Neural-network predictions (not simulated directly)

* glassy Te₆₉Si₁₇Ge₁₄: ML-r²SCAN+rVV10 (remark: a learned potential made the glass) dens. 4.9 g/cm³
* glassy Se₈₉As₁₁: ML-r²SCAN+rVV10 (remark: a learned potential made the glass) dens. 4.2 g/cm³
* glassy TeO₂-doped HfO₂ (4 mol% TeO₂): ML-r²SCAN+rVV10 (remark: a learned potential made the glass) dens. 9.4 g/cm³
* glassy Se₅₄S₃₉Sb₇: ML-r²SCAN+rVV10 (remark: a learned potential made the glass) dens. 3.6 g/cm³
* glassy Si₀.₅₈Ga₀.₄₂O₁.₆₃N₀.₁: ML-r²SCAN+rVV10 (remark: a learned potential made the glass) dens. 3.2 g/cm³
* amorphous Ta96Si4 oxide: ML-r²SCAN+rVV10 (remark: a learned potential made the glass) dens. 7.3 g/cm³
* glassy ZrO₂-doped MgO (13 mol% ZrO₂): ML-r²SCAN+rVV10 (remark: a learned potential made the glass) dens. 3.4 g/cm³
* glassy SnO₂-Nb₂O₅ (molar ratio 80.2:19.8): ML-r²SCAN+rVV10 (remark: a learned potential made the glass) dens. 5.8 g/cm³
* a-La₇₆Si₂₄: ML-r2SCAN meta-GGA (remark: a learned potential made the glass) dens. 5.9 g/cm³
* glassy Ge₅₈Se₂₄As₁₈: ML-r²SCAN+rVV10 (remark: a learned potential made the glass) dens. 5.0 g/cm³
* glassy Si₈₃B₁₁Nb₆: ML-r2SCAN meta-GGA (remark: a learned potential made the glass) dens. 4.0 g/cm³
* amorphous Ti71Hf29 oxide: ML-r²SCAN+rVV10 (remark: a learned potential made the glass) dens. 5.7 g/cm³
* glassy Sc₂O₃-Ta₂O₅-HfO₂ (molar ratio 35.2:28.7:36.1): ML-r²SCAN+rVV10 (remark: a learned potential made the glass) dens. 6.9 g/cm³
* amorphous Ta76Ca19Ir5 oxide: ML-r²SCAN+rVV10 (remark: a learned potential made the glass) dens. 7.1 g/cm³
* amorphous Zr30Ti30Ta22Si18 oxide: ML-r²SCAN+rVV10 (remark: a learned potential made the glass) dens. 5.1 g/cm³
* amorphous In13Ge16Se71: ML-r²SCAN+rVV10 (remark: a learned potential made the glass) dens. 4.6 g/cm³
* glassy HfO₂-doped TeO₂ (16 mol% HfO₂): ML-r²SCAN+rVV10 (remark: a learned potential made the glass) dens. 6.0 g/cm³
* amorphous Al51Si46B3 oxynitride with 5% N: ML-r²SCAN+rVV10 (remark: a learned potential made the glass) dens. 2.7 g/cm³
* glassy Si₀.₈₂Sr₀.₁₈O₀.₄₇N₀.₉: ML-r²SCAN+rVV10 (remark: a learned potential made the glass) dens. 3.2 g/cm³
* glassy S₇₇Sc₁₄Se₉: ML-r²SCAN+rVV10 (remark: a learned potential made the glass) dens. 2.5 g/cm³
* amorphous Si71Al16Fe8Li5 oxide: ML-r²SCAN+rVV10 (remark: a learned potential made the glass) dens. 2.4 g/cm³
* glassy ZnO-doped Ta₂O₅ (11.3 mol% ZnO): ML-r²SCAN+rVV10 (remark: a learned potential made the glass) dens. 7.5 g/cm³
* glassy SiO₂-HfO₂ (37 mol% HfO₂, balance SiO₂): ML-r²SCAN+rVV10 (remark: a learned potential made the glass) dens. 4.6 g/cm³
* amorphous Mg85Ga15 oxide: ML-r²SCAN+rVV10 (remark: a learned potential made the glass) dens. 3.4 g/cm³
* glassy Nb₆₁Se₃₅Ge₄: ML-r²SCAN+rVV10 (remark: a learned potential made the glass) dens. 7.0 g/cm³
* glassy SiO₂-Y₂O₃-Al₂O₃ (molar ratio 66.7:27.3:6): ML-r²SCAN+rVV10 (remark: a learned potential made the glass) dens. 3.7 g/cm³
* amorphous Si76La19Ti5 oxynitride with 50% N: ML-r²SCAN+rVV10 (remark: a learned potential made the glass) dens. 3.7 g/cm³
* glassy GeO₂-Al₂O₃-Y₂O₃ (molar ratio 65.8:16.8:17.4): ML-r²SCAN+rVV10 (remark: a learned potential made the glass) dens. 4.4 g/cm³
* glassy Ga₂O₃-doped Ta₂O₅ (17 mol% Ga₂O₃): ML-r²SCAN+rVV10 (remark: a learned potential made the glass) dens. 7.1 g/cm³
* glassy N₆₈Al₂₄Mg₈: ML-r2SCAN meta-GGA (remark: a learned potential made the glass) dens. 3.0 g/cm³
* a-Hf–Zr–Si–O–N (28.8 at.% Hf, 4.3 at.% Zr, 2.5 at.% Si, 50.9 at.% O and 13.5 at.% N): ML-r²SCAN+rVV10 (remark: a learned potential made the glass) dens. 8.8 g/cm³
* glassy In₀.₅₈Sn₀.₂₄Zn₀.₁₈O₁.₅₃: ML-r²SCAN+rVV10 (remark: a learned potential made the glass) dens. 6.7 g/cm³